{"formula": "amorphous Mg-doped SnO2 (18 cation % Mg)", "xc": "ML-r²SCAN+rVV10", "remark": "a learned potential made the glass", "Young modulus [GPa]": 129}
{"formula": "Zr", "sg": "P63/mmc", "case": "Co at infinite dilution", "xc": "ML-r²SCAN", "dissolution energy from the elemental solute [eV]": 1.0}
{"formula": "TaAl2", "sg": "P63/mmc", "xc": "ML-r²SCAN", "direction-averaged coefficient of linear thermal expansion (CLTE) at room temperature [ppm/K]": 9}
{"formula": "Li2BeO2", "sg": "Ibam", "xc": "ML-HSE06", "predicted bandgap energy [eV]": 7.7}
{"formula": "Na2Sr2Al(PO4)3", "sg": "Iba2", "xc": "ML-r²SCAN", "εs": 8}
{"formula": "HfScCuNi9", "sg": "R3m", "xc": "ML-r²SCAN", "E_f [eV atom⁻¹]": -0.3}
{"formula": "1L-Bi2Se3/Pb(110)", "xc": "ML-r²SCAN+rVV10 with HSE06 band edges", "remark": "this method failed a lab check", "n-SBH [eV]": -0.8}
{"formula": "LiMg4Zn2AlTe8", "sg": "I-4m2", "xc": "ML-r²SCAN", "bulk modulus B0 [GPa]": 39}
{"formula": "LaYGa2O6", "sg": "Pmn21", "xc": "ML-r²SCAN+rVV10", "bulk modulus B0 [GPa]": 195}
{"formula": "SrMg3C4O8", "sg": "Cmmm", "case": "(001) surface plane", "xc": "ML-r²SCAN+rVV10", "ionization potential [eV]": 5.1}
{"formula": "ordered K0.5Na0.5NO3", "sg": "Pc", "xc": "ML-GW (G0W0@r²SCAN)", "predicted bandgap energy [eV]": 7.9}
{"formula": "a-Si30.8Y6.01Ti0.75O43.08N19.36", "xc": "ML-r²SCAN+rVV10", "remark": "a learned potential made the glass", "Young modulus [GPa]": 116}
{"formula": "SiSe2", "sg": "Ibam", "case": "(110) surface", "xc": "ML-r²SCAN+rVV10", "ionization potential [eV]": 6.0}
{"formula": "Ba2TiSe2S2", "sg": "P21/m", "xc": "ML-HSE06", "predicted bandgap energy [eV]": 2.7}
{"formula": "hexagonal Mg(0001)/monoclinic NbSb2(20-1)", "xc": "ML-r²SCAN+rVV10", "remark": "this method failed a lab check", "ideal work of separation (W_sep) [J m⁻²]": 1.4}
{"formula": "1L-SnSe2/Pt3Sn(111)", "xc": "ML-r²SCAN+rVV10", "unrelaxed work of separation W_sep [J m⁻²]": 1.5}
{"formula": "ScBO3", "sg": "R-3c", "xc": "ML-r²SCAN, quasi-harmonic to first order", "direction-averaged linear expansion coefficient αL(300 K) computed with the r2SCAN functional [ppm/K]": 5}
{"formula": "Fe5Co2", "sg": "R-3m", "case": "(21-37) surface plane", "xc": "ML-r²SCAN+rVV10", "γ_surf [J m⁻²]": 3.1}
{"formula": "Suzuki-type Na6CdCl8", "case": "indium on the cadmium site (In_Cd)", "xc": "ML-DD-RSH-CAM", "remark": "further charges may be stable", "(+1/0) level relative to the valence band maximum [eV]": 5.4}
{"formula": "LiBaLa3FeO8", "sg": "Amm2", "xc": "ML-r²SCAN+U", "mh* [mₑ]": 6}
{"formula": "Nb2RuPtSn2", "sg": "I-42d", "xc": "ML-r²SCAN", "εs": 33}
{"formula": "P6/mmm YGa2(11-20) on Fm-3m SrO(100)", "xc": "ML-r²SCAN+rVV10 with HSE06 band edges", "remark": "this method failed a lab check", "n-SBH [eV]": 1.6}
{"formula": "Si0.03125Ge0.96875/Si0.25Ge0.75 on GaAs(001)", "xc": "ML-HSE06 with spin–orbit coupling", "remark": "this method failed a lab check", "band offset VBM(Si0.03125Ge0.96875) − VBM(Si0.25Ge0.75) [eV]": 0.2}
{"formula": "Zn2In2Sb2SeS", "sg": "P-1", "case": "Se migration by the interstitial mechanism, path: the easiest", "xc": "ML-r²SCAN on a learned potential's paths", "Em [eV]": 0.7}